Neural-network predictions for possibly hypothetical materials.

Within ML-r²SCAN+rVV10, amorphous Te47Se48Fe5 (remark: a learned potential made the glass) is found to have a per-atom formation energy of 0.05 eV/atom. amorphous Si37Zr33Ca23B7 oxide was studied in ML-r²SCAN+rVV10 (remark: a learned potential made the glass), where its per-atom formation energy equals -3.28 eV/atom. Within ML-r²SCAN+rVV10, melt-quenched amorphous TeO2–PbO–Al2O3–Ga2O3 (41 mol% TeO2, 30.8 mol% PbO, 15.4 mol% Al2O3, 12.8 mol% Ga2O3) (remark: a learned potential made the glass) is found to have a per-atom formation energy of -1.81 eV/atom. Within ML-DFT (r2SCAN), amorphous Mo56Bi44 (remark: a learned potential made the glass) is found to have a per-atom formation energy of 0.40 eV/atom.